| Formula | Symmetry | Theory | Result |
|---|---|---|---|
| CaSe2Te2Y2 | P2/m | ML-r²SCAN and r²SCAN+rVV10 | electronic permittivity 6.6 |
| BiCsMgSe3 | Cmcm | ML-hybrid DFT (HSE06) | electronic permittivity 6.7 |
| AuBa3GeSSe5 | P-1 | ML-hybrid DFT (HSE06) | electronic permittivity 6.2 |
| N2PoTh2 | I4/mmm | ML-r²SCANh | electronic permittivity 9 |
| CsCuS4 | P2_12_12_1 | ML-DFT (r2SCAN) | electronic permittivity by r2SCAN 4.9 |
| BaBe2N2 | I4/mcm | ML-hybrid DFT (HSE06) | electronic permittivity 4.8 |
| AgCeFrS3 | Cmcm | ML-DFT (r2SCAN) | electronic permittivity by r2SCAN 6.3 |
| Bi6ClEr3O13 | C2 | ML-DFT (r2SCAN) | electronic permittivity 5.1 |
| LaCrO4F | C2/m | ML-hybrid DFT (HSE06) | electronic permittivity 3.0 |
| O6Se2Te | P2_1/c | ML-HSE06, on the structure from r²SCANh | electronic permittivity in HSE06 4.4 |
| lithium hexafluorostannate | Fm-3m | ML-DFT (r2SCAN) | electronic permittivity by r2SCAN 2.1 |
| BiFeO12Rh2W2 | P2_1 | ML-hybrid DFT (HSE06) | electronic permittivity 6.8 |